{"formula": "hexagonal Sr7H12F2", "sg": "P-6", "case": "evaluated at temperature T = 300 K", "xc": "ML-r²SCAN", "median phonon mean free path for heat conduction [nm]": 40}
{"formula": "TaO(PO4)", "sg": "P4/n", "case": "at 300 K", "xc": "ML-r²SCAN", "median phonon mean free path for heat conduction [nm]": 38}
{"formula": "cubic aluminum tribromide (AlBr3)", "sg": "Fd-3m", "case": "evaluated at temperature T = 300 K", "xc": "ML-r²SCAN", "median phonon mean free path for heat conduction [nm]": 16.9}
{"formula": "monoclinic Rb2ZrSe3", "sg": "C2/m", "case": "evaluated at temperature T = 300 K", "xc": "ML-r²SCAN", "median phonon mean free path for heat conduction [nm]": 9.6}
{"formula": "monoclinic Nd2CdPtO6", "sg": "P21/c", "case": "evaluated at temperature T = 300 K", "xc": "ML-r²SCAN", "median phonon mean free path for heat conduction [nm]": 31.4}
{"formula": "orthorhombic Sn2SeTe", "sg": "Pmn21", "case": "evaluated at temperature T = 300 K", "xc": "ML-r2SCAN+rVV10", "median phonon mean free path for heat conduction [nm]": 8.5}
{"formula": "Cs6K3AsP2", "sg": "P-1", "case": "at 300 K", "xc": "ML-r2SCAN+rVV10", "median phonon mean free path for heat conduction [nm]": 7.7}
{"formula": "rhombohedral Gd3PdO6", "sg": "R-3", "case": "evaluated at temperature T = 300 K", "xc": "ML-r²SCAN", "median phonon mean free path for heat conduction [nm]": 84}
{"formula": "tetragonal mercury gallium telluride (HgGa2Te4)", "sg": "P-42m", "case": "evaluated at temperature T = 300 K", "xc": "ML-r2SCAN+rVV10", "median phonon mean free path for heat conduction [nm]": 32.4}
{"formula": "CaGaSiH", "sg": "P3m1", "case": "at 300 K", "xc": "ML-r²SCAN", "median phonon mean free path for heat conduction [nm]": 30.0}
{"formula": "ullmannite-type IrBiS", "case": "evaluated at temperature T = 300 K", "xc": "ML-r²SCAN", "median phonon mean free path for heat conduction [nm]": 158}
{"formula": "monoclinic PtSeS", "sg": "P21/m", "case": "evaluated at temperature T = 300 K", "xc": "ML-r2SCAN+rVV10", "median phonon mean free path for heat conduction [nm]": 123}
{"formula": "tetragonal Cu4CdMgSn2S8", "sg": "P-42m", "case": "evaluated at temperature T = 300 K", "xc": "ML-r²SCAN", "median phonon mean free path for heat conduction [nm]": 148}
{"formula": "monoclinic Ba2P7I", "sg": "P21/m", "case": "evaluated at temperature T = 300 K", "xc": "ML-r2SCAN+rVV10", "median phonon mean free path for heat conduction [nm]": 19.1}
{"formula": "monoclinic CuCdAlSe3", "sg": "Cm", "case": "evaluated at temperature T = 300 K", "xc": "ML-r²SCAN", "median phonon mean free path for heat conduction [nm]": 126}
{"formula": "SrCrO4", "sg": "Cmcm", "case": "at 300 K", "xc": "ML-r²SCAN", "median phonon mean free path for heat conduction [nm]": 13.4}
{"formula": "orthorhombic YScS3", "sg": "Pnma", "case": "evaluated at temperature T = 300 K", "xc": "ML-r²SCAN", "median phonon mean free path for heat conduction [nm]": 9.9}
{"formula": "tetragonal LiAgGa2Se4", "sg": "I-4", "case": "evaluated at temperature T = 300 K", "xc": "ML-r2SCAN+rVV10", "median phonon mean free path for heat conduction [nm]": 46}
{"formula": "monoclinic CdH2P2O7", "sg": "C2/c", "case": "evaluated at temperature T = 300 K", "xc": "ML-r²SCAN", "median phonon mean free path for heat conduction [nm]": 21.5}
{"formula": "tetragonal Rb6CaSmCu3BrO7", "sg": "I-4", "case": "evaluated at temperature T = 300 K", "xc": "ML-r²SCAN", "median phonon mean free path for heat conduction [nm]": 8.4}
{"formula": "orthorhombic Cs2PtO3", "sg": "Fddd", "case": "evaluated at temperature T = 300 K", "xc": "ML-r²SCAN", "median phonon mean free path for heat conduction [nm]": 6.9}
{"formula": "orthorhombic KNa2LiO2", "sg": "Pnnm", "case": "evaluated at temperature T = 300 K", "xc": "ML-r²SCAN", "median phonon mean free path for heat conduction [nm]": 4.0}
{"formula": "triclinic GdSc2CrF12", "sg": "P1", "case": "evaluated at temperature T = 300 K", "xc": "ML-r2SCAN+U", "median phonon mean free path for heat conduction [nm]": 6.5}
{"formula": "rhombohedral NaMn3(CO3)4", "sg": "R32", "case": "evaluated at temperature T = 300 K", "xc": "ML-r2SCAN+U", "median phonon mean free path for heat conduction [nm]": 5.6}